Machine-learning estimates, not calculations

| Compound | Method | Remark | Work of separation W_sep [J/m2] |
|---|---|---|---|
| film of niobium ditelluride (20-1) on niobium(100) | surrogate r2SCAN+rVV10 | - | 2.48 |
| film of Ti3InN(100) on barium sulfide (100) | surrogate r2SCAN+rVV10 | this method failed a lab check: work of separation | 0.87 |
| film of Ti2AlC(0001) on TaMoN(001) | surrogate r2SCAN+rVV10 | - | 3.43 |
| film of hexagonal niobium nitride (10-12) on Nb3Au(100) | surrogate r2SCAN+rVV10 | - | 3.99 |
| Ca(111) on C-ended Ti3AlC(111) (antiperovskite structure) | surrogate r2SCAN+rVV10 | this method has passed no lab check, and failed one on pairs that react | 2.59 |
| Pn-3m Cu2O(110) on P4/nmm LaOF(100) | surrogate r2SCAN+rVV10 | - | 1.81 |
| film of ZrMo2(100) on Cu3VS4(100) | surrogate r2SCAN+rVV10 | this method failed a lab check: work of separation | 2.73 |
| film of aluminum nitride (10-10) on Mg4Nb2O9(0001) | surrogate r2SCAN+rVV10 | - | 2.12 |
| P6/mmm YCo5(0001) on Pm-3m Ba3SnO(111) | surrogate r2SCAN+rVV10 | - | 2.41 |
| film of ruthenium(10-10) on indium arsenide (110) | surrogate r2SCAN+rVV10 | this method failed a lab check: work of separation | 2.59 |
| film of Sr2Nb5O9(001) on ThCu2P2(0001) | surrogate r2SCAN+rVV10 | this method failed a lab check: work of separation | 1.27 |
| film of Ca2PI(10-14) on bismuth oxyiodide (001) | surrogate r2SCAN+rVV10 | - | 0.29 |
| film of TaRuSb(110) on silver gallium telluride (110) | surrogate r2SCAN+rVV10 | - | 1.98 |
| film of ZrPtGe(100) on ZrIr3(100) | surrogate r2SCAN+rVV10 | - | 5.47 |
| film of titanium diboride (10-12) on zirconium diboride (10-11) | surrogate r2SCAN+rVV10 | - | 3.43 |
| film of holmium monotelluride (100) on BaAgP(10-12) | surrogate r2SCAN+rVV10 | this method failed a lab check: work of separation | 0.95 |
| P21/c HfO2(10-1) on R-3m RbHoS2(0001) | surrogate r2SCAN+rVV10 | - | 0.29 |
| Pm-3m HfRu(110) on Cmcm ZrSi2(010) | surrogate r2SCAN+rVV10 | - | 4.45 |
| film of BaNbO3(111) on molybdenum mononitride (11-20) | surrogate r2SCAN+rVV10 | - | 4.11 |
| Im-3m W(100) on F-43m Li2AgSb(100) | surrogate r2SCAN+rVV10 | this method failed a lab check: work of separation | 2.38 |
| film of magnesium oxide (100) on AlInAs2(001) [zincblende (100)] | surrogate r2SCAN+rVV10 | - | 0.64 |
| film of ruthenium aluminide (100) on SrTiN2(001) | surrogate r2SCAN+rVV10 | this method failed a lab check: work of separation | 2.11 |
| film of zirconium monosilicide (001) on hafnium ditelluride (0001) | surrogate r2SCAN+rVV10 | - | 0.93 |
| P42/mnm RuIn3(001) on Pn-3m Ag2O(100) | surrogate r2SCAN+rVV10 | - | 2.74 |